Surrogate-model predictions

Within ML-estimated HSE06, Pd(Si)-Si(i) in Si is found to have an association energy (EF at the CBM, energy released on pairing) of 2.32 eV. Within estimated HSE06, Si(Ga)-Ti(In) in InGaZnO4 [P2/m, No. 10] (ordered arrangement of the alloy atoms) is found to have an association energy (neutral pair from neutral constituents, energy released on pairing) of -0.21 eV. Sc on Ga's site next to interstitial N in wurtzite GaN [P63mc] was studied in ML-HSE06, where its association energy (Sc(Ga)^{0} + N(i)^{-} -> (Sc(Ga)-N(i))^{-}, energy released on pairing) equals 0.68 eV. Within ML-estimated HSE06, Si(C)-Na(i) in cubic diamond (C) is found to have an association energy (Si(C)^{0} + Na(i)^{+} -> (Si(C)-Na(i))^{+}, energy released on pairing) of -0.18 eV. Cl(O)-F(O) in sinoite (Si2N2O) was studied in surrogate HSE06, where its association energy (EF at the CBM, energy released on pairing) equals -0.01 eV. Ga on As's site next to Sr on Ga's site in zinc-blende GaAs [F-43m] was studied in ML-predicted HSE06, where its association energy (neutral pair from neutral constituents, energy released on pairing) equals 0.98 eV. Within surrogate HSE06, Sb(Zr)-Sc(Zr) in monoclinic ZrO2 is found to have an association energy (Sb(Zr)^{+} + Sc(Zr)^{0} -> (Sb(Zr)-Sc(Zr))^{+}, energy released on pairing) of 0.14 eV. Mo on Hf's site next to interstitial Cu in HfSiO4 [I41/amd] was studied in estimated HSE06, where its association energy (Mo(Hf)^{-} + Cu(i)^{-} -> (Mo(Hf)-Cu(i))^{2-}, energy released on pairing) equals 1.28 eV. Ag(Hf)-Na(Hf) in m-HfO2 was studied in surrogate HSE06, where its association energy (Fermi level at the host's own trapped hole's level, energy released on pairing) equals 0.42 eV. Li on W's site next to interstitial K in 2H-WSe2 [P63/mmc] was studied in ML-HSE06, where its association energy (EF at the VBM, energy released on pairing) equals 0.56 eV. Within ML-predicted HSE06, H(i)-K(i) in Ge is found to have an association energy (H(i)^{-} + K(i)^{+} -> (H(i)-K(i))^{0}, energy released on pairing) of 0.82 eV. Ba(Al)-V(Al) in AlN was studied in ML-estimated HSE06, where its association energy (neutral pair from neutral constituents, energy released on pairing) equals 2.51 eV. Sc(Si)-W(Si) in 4H-SiC [P6_3mc, No. 186] was studied in surrogate HSE06, where its association energy (neutral pair from neutral constituents, energy released on pairing) equals 2.19 eV. C(Si)-Cr(i) in α-quartz SiO2 [P3_221, No. 154] was studied in ML-HSE06, where its association energy (C(Si)^{0} + Cr(i)^{-} -> (C(Si)-Cr(i))^{-}, energy released on pairing) equals 2.22 eV. Ge(Al)-Zn(Al) in AlAs was studied in ML-predicted HSE06, where its association energy (Ge(Al)^{+} + Zn(Al)^{-} -> (Ge(Al)-Zn(Al))^{0}, energy released on pairing) equals 0.36 eV. Within ML-predicted HSE06, Be on Zn's site next to P on O's site in wurtzite ZnO [P63mc] is found to have an association energy (Be(Zn)^{+} + P(O)^{3+} -> (Be(Zn)-P(O))^{4+}, energy released on pairing) of 1.53 eV. P(Zr)-V(Zr) in ordered Hf0.5Zr0.5O2 [Pc, No. 7] (ordered arrangement of the alloy atoms) was studied in estimated HSE06, where its association energy (P(Zr)^{-} + V(Zr)^{4-} -> (P(Zr)-V(Zr))^{5-}, energy released on pairing) equals 0.25 eV. Within ML-HSE06, V(Al)-Cu(i) in sapphire (Al2O3) is found to have an association energy (neutral pair from neutral constituents, energy released on pairing) of 11.5 eV. Ge(Al)-Co(i) in rhombohedral perovskite LaAlO3 was studied in ML-HSE06, where its association energy (Ge(Al)^{0} + Co(i)^{0} -> (Ge(Al)-Co(i))^{0}, energy released on pairing) equals 0.4 eV. Within surrogate HSE06, interstitial Co next to interstitial Se in zinc-blende ZnSe [F-43m] is found to have an association energy (EF at the VBM, energy released on pairing) of -0.16 eV. Lu on B's site next to Mg on B's site in h-BN [P63/mmc] was studied in surrogate HSE06, where its association energy (neutral pair from neutral constituents, energy released on pairing) equals 1.25 eV. Within ML-estimated HSE06, N on Te's site next to interstitial Co in zinc-blende CdTe [F-43m] is found to have an association energy (EF at the VBM, energy released on pairing) of 0.89 eV. Within ML-HSE06, Al(Cu)-Sc(Cu) in cuprite Cu2O is found to have an association energy (neutral pair from neutral constituents, energy released on pairing) of -1.32 eV. Be(Ga)-I(P) in GaP was studied in ML-predicted HSE06, where its association energy (Be(Ga)^{-} + I(P)^{2+} -> (Be(Ga)-I(P))^{+}, energy released on pairing) equals 1.17 eV.